These calculated values have been blurred a little, so none is exact

[approximate HSE06] wurtzite ZnO (P63mc), nearest-neighbor pair of a H_i interstitial and a N atom occupying an O site: binding energy with pair and constituents neutral = 2.37 eV
[approximate HSE06] wurtzite GaN, Mn on Ga's site next to Zn on Ga's site: pair binding energy for a Fermi level at mid-gap = 0.3 eV
[approximate HSE06] baddeleyite (ZrO2), vacancy on the O sublattice as a nearest neighbour of Ge on the Zr sublattice: binding energy of the complex formed via Ge_Zr(-2) + v_O(+1) → Ge_Zr–v_O(-1) = 1.46 eV
[approximate HSE06] diamond cubic Si (Fd-3m), Au on Si's site next to interstitial Si (remark: Au_Si–Si_i(+1) has rearranged away from the named sites): binding energy (Fermi level at the valence band's top) = 2.5 eV